Estimates, from a fitted model

Columns: ML-estimated band gap [eV]; ML-estimated thermal conductivity [W/(m K)]; ML-estimated Debye temperature [K]
Sb0.3Bi0.7SI 1.62, 0.67, 140
Pr6Zn3.88Ru0.12O13 3.11, 2.12, 380
CoCr1.9Sc0.1O4 2.80, 7.9, 583
CsZn3.76Hg0.24Ga5Te12 1.67, 1.31, 184
In0.64Ga0.36AgTe2 1.09, 1.12, 166
Hg0.75Cd0.25Te 0.13, 1.07, 142
CuOS 1.91, 5.4, 337
K2HgTa2Se11 1.56, 0.61, 153
Zn0.91Sr0.09O 3.19, 7.1, 394
CNS 3.67, 4.46, 208
Cs2NaYCl3.3F2.7 7.87, 0.92, 227
Pb2Se7Tb2 0.76, 0.77, 185
AgCoS4Si 1.95, 1.22, 281
CsKS3Sn 2.92, 0.75, 160
Ba2Cr4CuH2O12 1.31, 2.04, 392
CsSmGeTe4 1.11, 0.55, 132
Li0.75Na0.25MgP 2.08, 4.53, 517
Ba2Li3N3Zn 1.81, 2.07, 345
B3O8RbTl2Zn2 3.33, 1.53, 255
MnSb2Se3.95S0.05 0.57, 1.07, 160
Mo0.89W0.11Se1.72S0.28 1.63, 18.7, 260
In0.2Ga0.8Sb 0.54, 8.3, 251
Ba5Al4Ge2Se12S3 2.54, 0.74, 211
Ba0.3Sr0.3MoPb0.4O4 3.56, 1.78, 287
IIn3O4 2.54, 3.63, 279
MgZnMn0.97B0.03O4 2.14, 4.45, 567
CoMo3O8Zn 1.40, 4.30, 453
GeNdRbS4 3.21, 1.05, 213
Mg0.9Mn0.1SiN2 4.28, 15.1, 833
Ba2As0.8Sb1.2S5 1.87, 0.69, 214
BeLa3NaO6 5.05, 1.69, 399
orthorhombic Lu2Se4Sr (space group Pnma) 2.34, 1.71, 224